Estimates for ideal, clean interfaces

I41/amd YSi2(001) on Fm-3m CdF2(111) / estimated r2SCAN+rVV10 (remark: this method failed a lab check: work of separation) / work of separation W_sep 0.71 J/m²